Q: What does ML-r2SCAN give for tetragonal Ni9Hf2As in No. 123?
A: The lightness (L*) is 80.8.

Task: estimate the ML-r2SCAN result for tetragonal Fe4Ga7AlTi4Sr4 in No. 123.
Answer: lightness (L*) 76.7

Q: What does ML-r2SCAN give for tetragonal SnRu3Ti2 in No. 123?
A: The lightness (L*) is 79.7.

Task: estimate the ML-r²SCAN+rVV10 result for BaSr2Y9Sb12 in I4mm.
Answer: lightness (L*) 64.7

Task: estimate the ML-r2SCAN result for SrLa2Ir6 in P6/mmm.
Answer: lightness (L*) 79.6

Q: What does ML-r2SCAN give for hexagonal IrYAs in No. 189?
A: The lightness (L*) is 72.0.

Task: estimate the ML-r2SCAN result for monoclinic Pd4BiCo2Zr4Li8 in No. 8.
Answer: lightness (L*) 76.3

Task: estimate the ML-r2SCAN result for tetragonal GaPd6Te in No. 123.
Answer: lightness (L*) 84.0

Q: What does ML-r²SCAN+rVV10 give for tetragonal Nb5Te2 in No. 139?
A: The lightness (L*) is 77.5.

Q: What does ML-r2SCAN give for SrPtO in P42/mmc?
A: The lightness (L*) is 66.1.

Q: What does ML-r2SCAN give for tetragonal HfPd2SrGe in No. 129?
A: The lightness (L*) is 73.7.

Task: estimate the ML-r2SCAN result for orthorhombic SnAu2Y2 in No. 71.
Answer: lightness (L*) 79.5

Q: What does ML-r2SCAN give for Mo2Ni5Pt2 in P-1?
A: The lightness (L*) is 85.5.

Q: What does ML-r2SCAN give for tetragonal ZnNi3Y4 in No. 123?
A: The lightness (L*) is 69.7.

Q: What does ML-r²SCAN+rVV10 give for tetragonal Si4Sn8Bi3As15 in No. 139?
A: The lightness (L*) is 85.2.

Task: estimate the ML-r²SCAN+rVV10 result for tetragonal Pt5Sr9N5 in No. 85.
Answer: lightness (L*) 62.8

Q: What does ML-r2SCAN give for La2Pt6As in C2/m?
A: The lightness (L*) is 77.1.

Task: estimate the ML-r2SCAN result for tetragonal MoTi4N5 in No. 87.
Answer: lightness (L*) 89.0

Task: estimate the ML-r2SCAN result for monoclinic Nb25S48 in No. 8.
Answer: lightness (L*) 65.8

Task: estimate the ML-r2SCAN result for monoclinic AlAu3Ca3 in No. 12.
Answer: lightness (L*) 82.7

Task: estimate the ML-r2SCAN result for orthorhombic MgIrNi2 in No. 25.
Answer: lightness (L*) 83.2

Q: What does ML-r2SCAN give for triclinic Rh8RuCuZn7Ti2 in No. 1?
A: The lightness (L*) is 80.6.

Task: estimate the ML-r2SCAN result for orthorhombic RhPtIrSc in No. 47.
Answer: lightness (L*) 81.3

Task: estimate the ML-r2SCAN result for TbMoGa2 in Cmce.
Answer: lightness (L*) 76.2

Q: What does ML-r2SCAN give for monoclinic Zn2RhSr4 in No. 12?
A: The lightness (L*) is 78.0.

Q: What does ML-r2SCAN give for W2AlGe3 in P4mm?
A: The lightness (L*) is 74.3.

Task: estimate the ML-r2SCAN result for orthorhombic PtNi5Sc12 in No. 71.
Answer: lightness (L*) 77.3

Q: What does ML-r2SCAN give for tetragonal Ru2YbSi2 in No. 139?
A: The lightness (L*) is 73.0.

Q: What does ML-r2SCAN give for orthorhombic Pd2ZrSc in No. 63?
A: The lightness (L*) is 75.2.

Q: What does ML-r2SCAN give for LaMg2AuGe in I4mm?
A: The lightness (L*) is 80.1.

Task: estimate the ML-r2SCAN result for orthorhombic Sn3Ca7N2 in No. 65.
Answer: lightness (L*) 68.9

Task: estimate the ML-r2SCAN result for tetragonal Rh3VTa2 in No. 123.
Answer: lightness (L*) 81.3